Within ML-r²SCAN with HSE06 band edges, LaPd5 on top of InAlP2(110) (remark: this method failed a lab check) is found to have a φ_Bn of 1.18 eV.

Within ML-r2SCAN, AgSiF5 (C2/c) is found to have a total (electronic + ionic) dielectric constant of 5.23.

Within ML-r²SCAN+rVV10, Rh(111)/LaAlO3(11−20) (remark: this method failed a lab check) is found to have a work of interfacial separation per unit area of 1.49 J m⁻².

Within ML-HSE06 on a learned potential's paths, O_{i} diffusion in SrLu2O4 (#63) (ion charge: -2, path: the easiest) is found to have a barrier height for migration of 0.39 eV.

Within ML-r2SCAN, Zr2V2C3 (#12) is found to have an estimated energy gap of 0.00 eV.

KBa2LaF8 (#139) was studied in ML-r2SCAN, where its hole mass equals 8.7 m0.

the SrSn0.25Ti0.75O3–SrHf0.25Ti0.75O3 heterointerface (substrate: K0.5Ag0.5TaO3(001)) was studied in an ML model of a dielectric-dependent hybrid + spin-orbit coupling (remark: this method failed a lab check), where its valence-band offset (SrSn0.25Ti0.75O3 minus SrHf0.25Ti0.75O3) equals -0.01 eV.

Within ML-r2SCAN, Ta alloyed with Cl (T = 750 K) is found to have a ΔG_seg (bulk → GB) of -1.91 eV.

Within ML-r2SCAN, CaLaPtZn (Amm2) is found to have a ħω_p of 3.40 eV.

CaB3N (#14) was studied in ML-r2SCAN, where its electronic dielectric constant equals 8.2.

MnFe3Ir4 (#139) was studied in ML-r2SCAN, where its K_0 equals 240 GPa.

Within ML-r2SCAN, Na on 4H-SiC(0001) is found to have an areal energy density of the interface of 1.97 J m⁻².

KLi3Gd2O5 (#63) was studied in ML-HSE06 (remark: without LO-TO splitting), where its ω_max(Γ) equals 682 1/cm.

Within ML-r2SCAN, a neutral N vacancy in Li12Co4PN7 (#5) (in the nitrogen-rich limit) is found to have a ΔE_f of 1.87 eV.

amorphous (Al2O3)0.37(SiO2)0.356(TiO2)0.274 was studied in ML-r2SCAN (remark: a learned potential made the glass), where its energy of formation (E_form) equals -3.06 eV atom⁻¹.

Bi on S's site in Y2O2S (P-3m1) was studied in ML-HSE06 (remark: further charges may be stable), where its (0/1−) thermodynamic transition level above the valence band edge equals 2.12 eV.

Within ML-r²SCAN+rVV10 with HSE06 band edges, I4/mmm SnF4(001) deposited on Fm-3m BaO(100) is found to have a valence-band offset (SnF4 minus BaO) of -4.62 eV.

Within ML-HSE06, Sr2SnSe4 (#11) is found to have an electronic dielectric constant of 5.70.

Ni3SnGe2 (P6/mmm) was studied in ML-PBEsol + spin-orbit coupling, where its bulk resistivity at room temperature equals 11.0 μΩ·cm.

ZrOs2 on InP(001) was studied in ML-r²SCAN with HSE06 band edges (remark: this method failed a lab check), where its φ_Bn equals 0.27 eV.

Cs2SrYbAs2 (#115) (for T = 300 K) was studied in ML-r²SCAN+rVV10, where its isotopically pure κ_ph equals 1.08 W/(m K).

the K2Pd2Ge(01-12) surface (#166) was studied in ML-RPBE, where its RPBE-calculated oxygen adsorption energy ΔE_O* equals -0.09 eV.

Within ML-r²SCAN+rVV10 with HSE06 band edges, Pmc21 AlGaN2(010) [wurtzite (10-10)] on P42/mnm SnO2(110), fit 3 is found to have a valence-band offset (AlGaN2 minus SnO2) of 1.41 eV.

Within ML-HSE06, the TbBO3(100) surface (#62) (from the bulk band edges) (remark: 4f levels left out) is found to have an ionisation energy of 7.60 eV.

Within ML-r²SCAN with hybrid band edges, a-Hf0.8Ga0.2O1.9 on top of monolayer MoS2 (remark: a learned potential made the glass; this method failed a lab check) is found to have a conduction band offset (barrier for electrons) of 2.09 eV.

the K7PbIn8Te16(114) surface (#82) was studied in ML-r2SCAN, where its specific surface energy equals 0.23 J m⁻².

Within ML-HSE06, Sc on the Y site in Y2Ge2O7 (#227) (remark: further charges may be stable) is found to have a (0/1−) thermodynamic transition level above the valence band edge of 5.01 eV.

Ir16Si15As (#8) was studied in ML-r2SCAN, where its ħω_p equals 3.06 eV.

Within ML-r2SCAN, amorphous Ge17Ag63Te20 (remark: a learned potential made the glass) is found to have an ε_s of 23.3.

RhTe on top of GaN(10-10) was studied in ML-r²SCAN with HSE06 band edges (remark: this method failed a lab check), where its φ_Bn equals 1.40 eV.

Rb2LaUTe4 (#10) was studied in ML-r²SCAN and r²SCAN+rVV10, where its total (electronic + ionic) dielectric constant equals 11.7.

Sb on the Ge site in ZnGeAs2 (#122) was studied in ML-DD-RSH-CAM (remark: further charges may be stable), where its (1+/0) thermodynamic transition level above the valence band edge equals 1.17 eV.